Crystal; Symmetry; Functional; Plasma frequency [eV]
monoclinic Sc4Ce3Cu; Pm, #6; ML-DFT-r2SCAN; 1.47
Ti7Si4; R-3m; ML-DFT-r2SCAN; 2.08